Estimated by a model fitted to DFT

At the surrogate HSE06 level, a Fe interstitial beside a La atom occupying a Hf site in monoclinic HfO2 (remark: shallow levels aren't counted) shows a transition level below conduction band (+2/+1) of 3.62 eV.